LiCuO [#139], point defect H_{i}
functional: ML-r2SCAN with HSE06 band edges
remark: further charges may be stable
transition level ε(+1/0) measured from the VBM: 0.51 eV

Ba3Ra2Cd10O15 [#3], point defect F_{O}
functional: ML-r2SCAN with HSE06 band edges
remark: further charges may be stable
transition level ε(+1/0) measured from the VBM: 1.81 eV

cubic BN, point defect O_{N}
functional: ML-hybrid DFT (HSE06)
remark: further charges may be stable
transition level ε(+1/0) measured from the VBM: 5.52 eV

Ge3N4 [#159], point defect C_{N}
functional: ML-hybrid DFT (HSE06)
remark: further charges may be stable
transition level ε(+1/0) measured from the VBM: 1.37 eV

InGa3N4 [#156], point defect Si_{Ga}
functional: ML-hybrid DFT (HSE06)
remark: further charges may be stable
transition level ε(+1/0) measured from the VBM: 1.82 eV

Cd3ZnS4 [#215], point defect Sn_{Cd}
functional: ML-r2SCAN with HSE06 band edges
remark: further charges may be stable
transition level ε(+1/0) measured from the VBM: 1.81 eV

BaMg2Sb2 [#164], point defect Ti_{Ba}
functional: ML-hybrid DFT (HSE06)
remark: further charges may be stable
transition level ε(+1/0) measured from the VBM: 0.33 eV

B2AsP [P3m1], B on As's site
functional: ML-hybrid DFT (HSE06)
remark: further charges may be stable
transition level ε(+1/0) measured from the VBM: 0.01 eV